-- ML-estimated rigidity of intermetallic HoMo2 is 48 GPa
-- ML-estimated rigidity of Ba4CrF11 (barium chromium fluoride) is 24 GPa
-- ML-estimated rigidity of Sn2SiO4 is 24 GPa